Formula & Theory & Valence band discontinuity ΔE$_{v}$ (positive if higher in the film) [eV] \\
\hline
Pnma Mg2SiO4(010) on R-3c Al2O3(01-12), fit 2 & ML-r2SCAN+rVV10 with HSE06 band edges & -0.12 \\
cubic NaBr(100) deposited on orthorhombic Ca$_{3}$SiO(110) & ML-r2SCAN+rVV10 with HSE06 band edges & -5.06 \\